Rough figures, taken from calculations and perturbed at random.

Checked the approximate PBE0 (0/2-) transition level above the valence band for substitutional C on the Si site complexed with substitutional C on the Si site in beta-silicon nitride and got 3.66 eV.
In the approximate DFT-HSE06 description of N on O's site next to a vacancy of O in InGaZnO4 (P2/m, an ordered alloy), the association energy (neutral defects, positive = bound) is about 0.65 eV.
This section concerns substitutional C on the O site complexed with substitutional Be on the Ga site in β-gallium oxide (C2/m), whose association energy (neutral defects, positive = bound) in approximate DFT-HSE06 is 0.95 eV.
The value we adopt for the approximate DFT-HSE06 partition energy E$_{part}$ (in AlAs − in GaAs) of germanium substituted for aluminum or gallium at the interface between AlAs and the GaAs(001) substrate (1.56×10¹⁴ cm⁻²) is -0.07 eV.
For B substituting for Ge or Si at the Ge/Si(001) heterointerface (1.69×10¹⁴ cm⁻²), approximate DFT-r2SCAN gives the solute segregation energy ΔE$_{seg}$ referenced to a bulk-like site in Ge as about 0.2 eV.
For a vacant Al site complexed with substitutional Si on the Al site in wurtzite aluminum nitride (P6$_{3}$mc), the (1-/2-) double acceptor level above the valence band expected from approximate PBE0 is about 2.7 eV.
Q: What is the approximate r2SCAN+rVV10 with HSE06 band edges valence band offset E$_{v}$(PtTeS) − E$_{v}$(Mo$_{0.25}$W$_{0.75}$S$_{2}$) for monolayer Mo$_{0.25}$W$_{0.75}$S$_{2}$ stacked on monolayer PtTeS (remark: this method failed a lab check: barrier for holes)? A: about -1.10 eV.
Approximate r2SCAN with HSE06 band edges predicts the electron injection barrier for NbSn$_{2}$ on O-terminated diamond (100) (remark: this method failed its lab check) to be 2.81 eV.
Based on approximate DFT-r2SCAN, the migration barrier within the (0 0 1) plane for Mo interstitial migration in wurtzite gallium nitride (doubly positive, unpaired electrons: 2) is estimated at about 1.20 eV.
Applied to substitutional Zr on the Al site complexed with substitutional C on the N site in wurtzite aluminum nitride (P6$_{3}$mc), approximate DFT-r2SCAN gives the (1+/0) donor level above the valence band as about 0.5 eV.
For reference, the approximate r2SCAN+rVV10 W$_{sep}$ for ferroelectric orthorhombic HfO$_{2}$ (210) on MgMoN$_{2}$ (0001) is about 2.84 J/m2.
Next is In interstitial migration in bulk 2H-tungsten diselenide (singly positive) (remark: r2SCAN's barrier changed by -0.24 eV from the smaller supercell to the larger, so it may not be converged in the cell's size), where approximate DFT-r2SCAN puts the migration barrier within the (0 0 1) plane at 1.25 eV.
